These calculated values have been blurred a little, so none is exact

With approximate HSE, we obtain for Mg on Al's site next to Mg on Al's site in rhombohedral LaAlO3 (R-3c) (remark: the host may rearrange around Mg_Al–Mg_Al(0)) an association energy for neutral defects (positive = bound) of 0.46 eV.
With approximate HSE, we obtain for the B_Al-V_N associate in wurtzite AlN (remark: B_Al–v_N can rearrange into a lower defect) an association energy for (B_Al–V_N)³⁺ formed from B_Al⁰ + V_N³⁺ (positive = bound) of 1.9 eV.
Calculations on Zn_i diffusion in MgO (#225) (rock-salt, q=0) with approximate r²SCAN yield a 3D migration barrier of 0.84 eV.
Calculations on the Sn_Si-Cu_i associate in α-quartz O2Si (#154) with approximate HSE yield an association energy for (Sn_Si–Cu_i)⁺ formed from Sn_Si⁰ + Cu_i⁺ (positive = bound) of 0.31 eV.
With approximate HSE, we obtain for the Ga_Zn-V_In associate in GaInO4Zn (#10) (ordered alloy phase) (remark: Ga_Zn–v_In(+2) can rearrange into a lower defect; the host may rearrange around Ga_Zn–v_In(+2); a lower state of Ga_Zn–v_In(+2) may be missing; Ga_Zn–v_In can rearrange into a lower defect; the host may rearrange around v_In(0)) an association energy for (Ga_Zn–V_In)²⁺ formed from Ga_Zn⁺ + V_In⁰ + h⁺ (positive = bound) of 0.37 eV.
With approximate HSE, we obtain for the Mg_Hf-Ta_Hf associate in HfO4Zr (#7) (ordered alloy phase) (remark: the host may rearrange around Mg_Hf(0)) an association energy for neutral defects (positive = bound) of 3.98 eV.
With approximate HSE, we obtain for the Al_Si-O_i associate in 4H-CSi a transition level ε(0/+) measured from the VBM of 0.68 eV.
With approximate HSE, we obtain for the Ti_Hf-V_O associate in baddeleyite-type HfO2 an association energy for neutral defects (positive = bound) of 0.91 eV.